a-SiO2/a-HfO2 (Cs oxide layer) by ML-DFT-r2SCAN (remark: a learned potential made the glass; this method failed a lab check; the HfO2 is largely crystalline) -> ΔV_th -2.19 V
RbDyS2 (space group R-3m, no. 166), yttrium incorporated on the dysprosium sublattice by ML-DFT-HSE06 (remark: further charges may be stable; 4f levels left out) -> trap level E_t − E_v (+1/0) 0.0 eV